Calculated results with some random noise added

We ran approximate HSE06 on a vacancy of Hf next to interstitial H in HfO2 (Pca21) (remark: the host may rearrange around v_Hf–H_i(0); the host may rearrange around v_Hf(-1); v_Hf can rearrange into a lower defect) and found that its binding energy E<sub>b</sub> (positive if bound) for V<sub>Hf</sub><sup>-</sup> + H<sub>i</sub><sup>+</sup> ⇌ (V<sub>Hf</sub>-H<sub>i</sub>)<sup>0</sup> is 1.83 eV. When a phosphorus atom occupying a silicon lattice site paired with a vacancy on the oxygen sublattice (P<sub>Si</sub>–V<sub>O</sub>) in quartz (silica) (P3<sub>2</sub>21, trigonal) is calculated with approximate HSE06 (remark: the host may rearrange around P_Si–v_O(+2)), the trap level E<sub>t</sub> − E<sub>v</sub> (2+/+) is 1.31 eV. We ran approximate HSE06 on Be on Si's site next to Cl on C's site in 4H-SiC (P63mc) and found that its binding energy E<sub>b</sub> (positive if bound) for neutral defects is 6.79 eV. We ran approximate HSE06 on arsenic on the gallium site paired with an indium atom occupying a gallium lattice site (As<sub>Ga</sub>–In<sub>Ga</sub>) in zinc-blende gallium arsenide and found that its trap level E<sub>t</sub> − E<sub>v</sub> (2+/+) is 0.91 eV. We ran approximate HSE06 on Y on Al's site next to interstitial H in alpha-Al2O3 (R-3c) and found that its binding energy E<sub>b</sub> (positive if bound) for Y<sub>Al</sub><sup>0</sup> + H<sub>i</sub><sup>+</sup> ⇌ (Y<sub>Al</sub>-H<sub>i</sub>)<sup>+</sup> is 0.41 eV.